1L ZrNCl on a ZrC(100) electrode | ML-r²SCAN+rVV10 | unrelaxed W$_{sep}$: 0.52 J/m2
Cd$_4$ZnBe$_3$O$_8$(110) surface (C2) | ML-r²SCAN+rVV10 | surface formation energy: 1.21 J/m2
Ba$_2$CoP$_4$SeO$_{14}$ (P$\bar{1}$) | ML-HSE06 | estimated energy gap: 4.09 eV
amorphous Hf53Mo31Fe16 oxynitride with 21% N | ML-r²SCAN with HSE06's shift (remark: a learned potential made the glass; this method failed a lab check) | estimated Tauc optical gap: 3.33 eV
VMoIrPt (Pmmm) | ML-r2SCAN | shear modulus: 168 GPa
Na$_2$SnTeO$_6$ (P$\bar{3}$1c), vacancy-mediated O self-diffusion, ion charge: -2, path: the easiest | ML-r²SCAN on a learned potential's paths | diffusion barrier: 1.00 eV
non-crystalline Al$_{0.67}$Hf$_{0.26}$Si$_{0.07}$O$_{0.67}$N$_{0.67}$ | ML-r²SCAN+rVV10 (remark: a learned potential made the glass) | formation energy per atom: -2.33 eV/atom
BaMgTeS (P21/c) | ML-HSE06 | electronic dielectric constant: 5.07
Sr(001) deposited on Sc-ended ScB$_2$(11$\bar{2}$1) | ML-r²SCAN+rVV10 (remark: this method failed a lab check) | work of separation W$_{sep}$: 1.13 J/m2
Na2Zn4Ag3Pd3 (P-4m2) | ML-r2SCAN | plasma energy: 5.84 eV
junction between Al$_{0.875}$Ga$_{0.125}$Sb and In$_{0.9375}$Ga$_{0.0625}$As$_{0.5}$P$_{0.5}$ (substrate: GaSb(001)) | ML-HSE06 + spin-orbit coupling (remark: this method failed a lab check) | valence-band offset (Al$_{0.875}$Ga$_{0.125}$Sb minus In$_{0.9375}$Ga$_{0.0625}$As$_{0.5}$P$_{0.5}$): 0.33 eV
BaHf$_3$PtO$_{12}$ (P2) | ML-r2SCAN | r2SCAN electronic dielectric constant: 5.06
KGaTe$_2$ (I4/mcm) | ML-r²SCAN+rVV10 | shear modulus: 15.5 GPa
BaPtGa6 (P4/mmm) | ML-r2SCAN | estimated energy gap: 0.00 eV
NiZnAsO$_4$·H$_2$O (Pna2$_1$) | ML-r²SCANh | electronic dielectric constant: 3.04
Ba$_2$CdSe$_3$ (Pnma) | ML-r²SCAN+rVV10 | ΔH$_f$: -1.86 eV/atom